Machine-learning estimates (not first-principles results)

According to ML-r²SCAN, O5Sr3Ti [Pmmn] has an electron effective mass of 1.4 m_0.
According to ML-r²SCAN, Ti5MoRu4 [P2/m] has a predicted electronic band gap of 0.0 eV.